Crystal; Space group; Functional; Cell volume per atom [Å³ per atom]
SrLa13Mg12AlZn12; R-3; ML-r2SCAN; 26
zirconium aluminum silicide (Zr₂AlSi); Amm2; ML-r2SCAN; 19